Surrogate-model predictions

1. WO$_{3}$($\bar{1}$01)/Os(0001) interface: ML-r2SCAN+rVV10 (remark: this method failed a lab check: a work of adhesion's change between two substrates) ideal work of separation 0.92 J/m2